Predictions of a model fitted to DFT for materials that may not exist.

With ML-HSE06+SOC, we obtain for In0.3125Al0.6875As0.6875P0.3125/In0.8125Ga0.1875P on InP(001) (remark: this method failed a lab check) an Ec(In0.8125Ga0.1875P) - Ec(In0.3125Al0.6875As0.6875P0.3125) of -0.41 eV. Calculations on Ba2Ag4Sb3As in #115 with ML-r2SCAN+rVV10 yield a plasma energy ħω_p of 3.93 eV. Calculations on the CdSe0.1875Te0.8125/CdSe0.375Te0.625 heterojunction (substrate: CdTe(001)) with ML-HSE06+SOC (remark: this method failed a lab check) yield an Ev(CdSe0.1875Te0.8125) - Ev(CdSe0.375Te0.625) of 0.05 eV. With ML-r2SCAN, we obtain for La5Co2Pt in #140 a plasma energy ħω_p of 2.18 eV. Calculations on CuFeO3 in #2 with ML-r2SCAN+U yield a mean linear CTE at 300 K of 7.5 ppm/K. With ML-r2SCAN, we obtain for MgWN3 in #14 a high-frequency dielectric constant ε∞ (r2SCAN) of 8.3. Calculations on Al and Sn on each other's sites in HgAl2SnP4 in #148 (charge: 0) with ML-r2SCAN yield a site-exchange energy for two neighboring atoms of 0.41 eV. Calculations on Ti2Rh2AlSb in I-42d with ML-r2SCAN yield a hole mass of 1.53 m0. With ML-r2SCAN, we obtain for crystalline WZrN2 on amorphous HfO2 with 7 O/nm² between them (remark: a learned potential made the glass; this method failed a lab check) an effective work function of 4.56 eV. Calculations on amorphous La0.7Al0.3O1.5 on monolayer MoTe2 with ML-r2SCAN with hybrid band edges (remark: a learned potential made the glass; this method failed a lab check) yield an Ec(La0.7Al0.3O1.5) - Ec(MoTe2) of 3.02 eV. With ML-r2SCAN, we obtain for Sr2CeCu2Se5 in #12 a hole mass of 1.32 m0. Calculations on amorphous Ti44Nb41La15 oxide with ML-r2SCAN+rVV10 (remark: a learned potential made the glass) yield an elastic modulus (E) of 93 GPa.